Values estimated by a neural network for real and hypothetical materials:

CaNb4O8 [C2/m]
functional: ML-HSE06
estimated E_gap: 0.06 eV

monoclinic MnHCO3 [P21/c]
functional: ML-r2SCAN+U
bulk modulus K: 65 GPa

Zn4Te3Se [P-43m], Sb on Te's site
functional: an ML model of the study of a defect (r2SCAN+rVV10, against HSE06's band edges)
remark: further charges may be stable
E_f(defect) at E_F = (E_V + E_C)/2 for the most favorable chemical potentials: 0.39 eV

rhombohedral YLaO3 [R-3]
functional: ML-HSE06
estimated E_gap: 5.72 eV

MgAl2S4 [Cccm], at 300 K
functional: ML-r2SCAN
isotopically pure κ_ph: 4.7 W/mK

monoclinic RbCrNb2O7 [P21/c]
functional: ML-r2SCAN+U
estimated E_gap: 2.63 eV

amorphous W79Zr16Bi5 oxide
functional: ML-r2SCAN
remark: a learned potential made the glass
static relative permittivity: 12.0

monolayer MoS2 on ZrN(100)
functional: ML-r2SCAN+rVV10
ideal work of separation (unrelaxed): 1.27 J/m²

trigonal Ge2Se3 [P-31m], (0001) slab
functional: ML-r2SCAN+rVV10
γ_surf: 0.14 J/m²

orthorhombic Ag3Sn(001)/cubic InP(110) junction
functional: ML-r2SCAN+rVV10
remark: this method failed a lab check
separation work: 0.91 J/m²

crystalline CoZrN2/a-ZrO2, interfacial oxygen 7 nm⁻²
functional: ML-r2SCAN
remark: a learned potential made the glass; this method failed a lab check
eWF: 4.42 eV

triclinic SrGa2(P2O7)2 [P-1], (001) slab, from the bulk band edges
functional: ML-r2SCAN
ionisation energy: 7.33 eV

orthorhombic GaSF [Pnnm]
functional: ML-r2SCAN+rVV10
m_h*: 1.39 m_0

amorphous hafnium titanium tantalum oxide (Ti/(Hf+Ti+Ta) = 0.32, Ta/(Hf+Ti+Ta) = 0.03)
functional: ML-r2SCAN
remark: a learned potential made the glass
static relative permittivity: 21.9

hexagonal Mg2IrAl [P63/mmc], (0001) slab
functional: ML-RPBE
nitrogen adsorption energy calculated with the RPBE functional: 0.29 eV

rhombohedral Y2Fe16Sn [R3m]
functional: ML-r2SCAN
intraband plasma frequency: 2.81 eV

Cd0.3125Mg0.6875S0.8125Se0.1875/GaAs heterostructure grown on GaAs(001)
functional: ML-HSE06+SOC
remark: this method failed a lab check
CBO (second layer relative to the first layer): -0.08 eV

olivine-type Mg2SiSe4, N at the Se position
functional: ML-r2SCAN with HSE06 band edges
remark: further charges may be stable
(0/−) acceptor level above the valence band: 0.43 eV

cubic YPt3(100)/α-Ga(111) junction
functional: ML-r2SCAN+rVV10
remark: this method failed a lab check
separation work: 4.00 J/m²

amorphous germanium niobium yttrium titanium oxide (Nb/(Ge+Nb+Y+Ti) = 0.24, Y/(Ge+Nb+Y+Ti) = 0.1, Ti/(Ge+Nb+Y+Ti) = 0.05)
functional: ML-r2SCAN+rVV10
remark: a learned potential made the glass
E-modulus: 61 GPa

rhombohedral Bi6O8Te [R-3]
functional: ML-r2SCAN
m_e*: 0.65 m_0

monoclinic Hf6IrMo11O48 [Cm], (010) slab
functional: ML-r2SCAN+rVV10
γ_surf: 0.69 J/m²

tetragonal RbKSe [P4/nmm]
functional: ML-r2SCAN+rVV10
m_h*: 3.4 m_0

Sr2LaAlN [P4/mmm]
functional: ML-r2SCAN
G-modulus: 32.1 GPa

amorphous Al70Si19Sr11 oxide
functional: ML-r2SCAN+rVV10
remark: a learned potential made the glass
E-modulus: 111 GPa

1L PtTe2 supported on Pt3Sn(111)
functional: ML-r2SCAN+rVV10
ideal work of separation (unrelaxed): 1.41 J/m²

NaCl-type ThGe(100)/hexagonal Ru(10-11) junction
functional: ML-r2SCAN+rVV10
remark: this method failed a lab check
separation work: 3.85 J/m²

Pt3Sn(111) deposited on Ta2C(01−11) (anti-CdI2 type)
functional: ML-r2SCAN+rVV10
remark: this method failed a lab check
ideal work of separation (W_sep): 3.82 J/m²

rhombohedral Cs5CuGaSb3 [R3m]
functional: ML-r2SCAN+rVV10
isotopically pure average lattice thermal conductivity at 300 K (r2SCAN, BTE): 0.39 W/mK

tetragonal GaAlAs2 [P-4m2], As-on-Al antisite defect
functional: ML-r2SCAN+rVV10 with HSE06 band edges
remark: further charges may be stable
(+/0) donor level above the valence band: 0.97 eV

TaNbFe2Te2 [Pm]
functional: ML-r2SCAN
bulk modulus K: 158 GPa

Im-3m Ta(110) on F-43m GaAs(110)
functional: ML-r2SCAN+rVV10 with HSE06 band edges
remark: this method failed a lab check
n-type SBH: 0.46 eV